# Approximate values from a learned model (not simulated directly)

Rb2Sc3As2AuSe10 (I-42m) by ML-r²SCAN+rVV10 → hole eff. mass 1.78 m_0
Mg4NiBi intermetallic (Immm), neutral nickel monovacancy, Ni-rich limit by ML-r²SCAN → formation enthalpy 0.59 eV
Ba2InAsSe5 (Cmc21) by ML-r²SCAN+rVV10 → hole eff. mass 0.85 m_0
BaZr0.5Ti0.5O3/NaSbO3 on PrScO3(001) by an ML model of a dielectric-dependent hybrid+SOC (remark: this method failed a lab check) → valence-band offset (first layer minus the second layer) 0.40 eV
Na3(TeO3)(OH) (P21/m) by ML-r²SCAN and r²SCAN+rVV10 → static dielectric constant κ 6.8
magnesium cobalt bromide (MgCoBr4) (I41/a) by ML-r²SCAN+U+rVV10 → hole eff. mass 4.5 m_0
sodium gold antimonide (Na5AuSb2) (R-3m), (01-18)-oriented surface by ML-r²SCAN+rVV10 → surface energy σ 0.43 J m⁻²
CrRh5Zn2 intermetallic (I4/mmm) by ML-r²SCAN → intraband plasma frequency 4.20 eV
Ba3O2(O2) (Cmcm) by ML-r²SCAN → static dielectric constant κ 31.2
a-Ni0.52Ti0.33Hf0.15 by ML-r²SCAN (remark: a learned potential made the glass; the modulus is about 15% above a fully relaxed glass's) → Young's modulus 107 GPa
Mg (0001) deposited on TaN-terminated ε-Fe2N-structured Ta2N (10−11) by ML-r²SCAN+rVV10 (remark: this method failed a lab check) → ideal work of separation (W_sep) 1.93 J m⁻²
Mg6Sc2TeSe5S3 (R-3m) by ML-r²SCAN → hole eff. mass 0.62 m_0
non-crystalline Si0.53Mg0.24Ti0.23O1.76 by ML-HSE06 (remark: a learned potential made the glass) → estimated bandgap energy with band tails included 4.46 eV
non-crystalline zinc lanthanum oxynitride (La/(Zn+La) = 0.12, N/(N+O) = 0.38) by ML-r²SCAN+rVV10 (remark: a learned potential made the glass) → gravimetric density 5.62 g/cc
aluminum zinc copper telluride (Al3ZnCu3Te8) (I-4) by ML-LDA → compression modulus 54 GPa
SrGe0.25Sn0.75O3/AgNbO3 heterojunction on LaScO3(001) by an ML model of a dielectric-dependent hybrid+SOC (remark: this method failed a lab check) → valence-band offset (first layer minus the second layer) -1.14 eV
Ca3Au2Sn3 (Cmcm) by ML-r²SCAN → intraband plasma frequency 3.29 eV
I4/mcm RbN3(001) on Fm-3m KCl(100) by ML-r²SCAN+rVV10 (remark: this method failed a lab check) → separation work 0.25 J m⁻²
cesium potassium calcium chloride (CsKCaCl4) (Pm) by ML-r²SCAN → electron band mass 0.48 m_0
KTl2PO4 (Pmn21) by ML-r²SCAN → electron band mass 0.51 m_0
tetragonal TeO2 (110)/cubic Ir (111) junction by ML-r²SCAN+rVV10 (remark: this method failed a lab check) → separation work 1.31 J m⁻²
Nb3N4 (I-4m2) by ML-r²SCAN+rVV10 → shear modulus of elasticity 184 GPa
CuSc6Zr2N9 (R-3m) by ML-r²SCAN → estimated Eg 0.33 eV
Ti4WGe5Sb5 (Fmmm) by ML-r²SCAN → compression modulus 113 GPa